ML-r²SCAN+rVV10 gives CdH8BrN4Cl in P21/c, #14 a Debye temperature from the mean phonon frequency of 2153 K.
ML-r2SCAN meta-GGA gives BiBa5SbSe2O16 in I4/mmm, #139 a Debye temperature from the mean phonon frequency of 583 K.
ML-r2SCAN meta-GGA predicts that GaBeCuS3 in Cm, #8 has a Debye temperature from the mean phonon frequency of 528 K.
ML-r2SCAN meta-GGA predicts that TaMg32Bi15O72 in P3, #143 has a Debye temperature from the mean phonon frequency of 703 K.